Learned estimates of DFT results for possibly hypothetical materials

Within ML-r2SCAN, amorphous SiO2/HfO2 with an oxide layer of 75% Ti and 25% Lu (remark: a learned potential made the glass; this method failed a lab check; the HfO2 is largely crystalline) is found to have a ΔVth of -0.063 V.
amorphous SiO2/HfO2 with an oxide layer of 75% Po and 25% Y was studied in ML-r2SCAN (remark: a learned potential made the glass; this method failed a lab check; the HfO2 is largely crystalline), where its ΔVth equals -0.780 V.